Machine-learning estimates, not calculations

{"compound": "β-gallium oxide", "system": "Ni–Ni complex (Ni_Ga–Ni_Ga)", "method": "estimated HSE06", "remark": "shallow levels aren't counted", "ε(-/2-) − Ev [eV]": 2}